Estimates, from a fitted model

Columns: ML-estimated elastic constant c44 [GPa]; ML-estimated average volume per atom [Å³]; ML-estimated characteristic Debye temperature [kelvin]; ML-estimated thermal conductivity [W/(m K)]
InMgV | 50.1 18.96 326 4.38
La0.25Ho0.75As | 44.0 25.2 296 2.36
K2LiAuBr6 | 6.0 31.2 131 0.497
BaLi4GeTeS4 | 20.7 22.3 274 1.08
SiN | 39.9 12.03 672 101
P0.92B0.08 | 12.1 20.6 333 5.6
Pt0.01Mg1.99Si | 47.8 21.3 574 6.6
Al2C2O5 | 36.1 11.13 607 8.1